Calculated results with some random noise added

When the Al_Hf-Sc_Hf pair in polar orthorhombic HfO2 (Pca21) is calculated with approximate HSE06 (remark: the host may rearrange around Al_Hf–Sc_Hf(0)), the neutral-state association energy is 0.8 eV. We ran approximate HSE06 on C on the Al site paired with a missing Al atom in alpha-Al2O3 (R-3c) (remark: v_Al can rearrange into a lower defect) and found that its binding energy (positive if they attract) (C_Al(+1) + v_Al(-2) → C_Al–v_Al(-1)) is 1.64 eV. We ran approximate HSE06 on a boron atom occupying a silicon site beside an As_Si substitution in zinc-blende SiGe (an ordered alloy) (remark: As_Si–B_Si(0) can rearrange into a lower defect; B_Si(-1) can rearrange into a lower defect) and found that its binding energy of the pair in charge state 0 is 0.09 eV. When Sn on Ga's site next to a vacancy of Ga in wurtzite GaN is calculated with approximate HSE06, the energy gain upon Sn_Ga(+1) + v_Ga(-3) → Sn_Ga–v_Ga(-2) is 1.9 eV. When the nearest-neighbour configuration of one H atom in an interstitial position and Si at a site normally held by C in 4H-SiC is calculated with approximate HSE06, the binding energy for E_F pinned at mid-gap is 0.76 eV. When a Ge_Si substitution paired with an O atom at an interstitial site in silicon is calculated with approximate HSE06, the binding energy with the Fermi level at the conduction band's bottom is -0.2 eV. When the O_i-O_i complex in Hf0.5Zr0.5O2 in hafnia's polar orthorhombic form, with Hf and Zr in alternate (001) planes is calculated with approximate HSE06 (remark: O_i–O_i(-4) may not be converged), the complex binding energy for total charge -4 is 0.89 eV. We ran approximate HSE06 on a single La atom replacing Zr adjacent to La occupying one Zr site in monoclinic ZrO2 (remark: the host may rearrange around La_Zr–La_Zr(0)) and found that its binding energy (positive if they attract) (between neutral defects) is 0.87 eV. When the nearest-neighbour configuration of Ga on the Ge sublattice and a single P atom replacing Ge in germanium is calculated with approximate HSE06, the charge-neutral pair binding energy is 1.51 eV. When the Hf-on-Al substitution immediately neighbouring the C-on-N substitution in wurtzite AlN is calculated with approximate HSE06, the fixed-charge binding energy (q = 0) is 1.18 eV.